According to ML-r²SCAN+U and HSE06, CaF7NiY (space group Pca21, #29) has a static dielectric constant of 7.7.

According to ML-PBEsol+U, Ca2Lu4Ni3O30Ru5Sm6 (space group C2/m, #12) has an electronic permittivity of 7.11.

According to ML-r²SCAN with hybrid band edges, a-Si0.9Pt0.1O2 on InGaP2 (remark: a learned potential made the glass; this method failed a lab check) has an electron barrier of 3.23 eV.

According to ML-DFT-r2SCAN, a-SiO2/(Mg,Pr)Ox/a-HfO2 (Mg:Pr = 50:50 in the interlayer) (remark: a learned potential made the glass; this method failed a lab check; the HfO2 is largely crystalline) has a threshold shift of -0.495 V.

At the ML-r²SCAN with HSE06 band edges level, As vacancy in Na3Cu3As2 (space group R-3m) (in the growth that favours it most) (remark: further charges may be stable) shows a formation energy with Fermi level in mid gap of 1.66 eV.

At the ML-HSE06 + SOC level, the InAs0.375P0.625/CdTe heterojunction on a (001) InP substrate (remark: this method failed a lab check) shows an electron barrier from the first layer into the second of 0.57 eV.

According to ML-DFT-r2SCAN, a-HfO2 covered by Ag3Y, interfacial oxygen 4.5 nm⁻² (remark: a learned potential made the glass) has a unrelaxed work of separation of 3.89 J/m².

According to ML-DFT-r2SCAN, PdZn/ZnO(10-10) has an interface energy of 1.38 J/m².